| compound | method | remark | effective work function [eV] |
|---|---|---|---|
| NiZr on a HfO₂ substrate | ML-DFT-r2SCAN | a learned potential made the glass; this method failed a lab check | 3.56 |
| crystalline Zr₃Fe on an Al₂O₃ substrate | ML-DFT-r2SCAN | a learned potential made the glass; this method failed a lab check | 3.62 |